Wherever a method is named below, the value is a machine-learned estimate of what it would give, not a calculation or measurement. Some random noise has been added.

We consider the lanthanum-silicon pair (La(Ge)–Si(Ge)) in tetragonal germania, for which the ML-HSE06 pair binding energy for neutral defects (positive means attraction) is 0.8 eV.
Note on Sn(100) in contact with VN(001) across an interface containing 11.9 atoms of Cr per square nanometre (remark: not checked against measurements): relaxed work of separation (cost per unit area of detaching the film, with the impurity on the more favourable face) with ML-r2SCAN is 3.1 J m⁻².
In this work, the binding energy E$_{b}$ for neutral pair from neutral constituents (isolated defects minus complex) for a nearest-neighbor Fe$_{\mathrm{Ge}}$–W$_{\mathrm{i}}$ pair in zinc-blende Si$_{0.5}$Ge$_{0.5}$ (compositionally ordered alloy) at the ML-HSE06 level is 1.6 eV.
Method: ML-r2SCAN; property: relaxed separation energy per unit area; structure: Ir(001) bonded to Nb2C(01-11) with 7.9 atoms of F per square nanometre in between (remark: not checked against measurements); value: 0.4 J m⁻².
In this work, the minimum segregation energy (interface minus semiconductor interior, at the most favourable site) for an interface between ZrC and Si(110) containing a single Pt interstitial (remark: an idealized interface) at the ML-r2SCAN level is -3.21 eV.
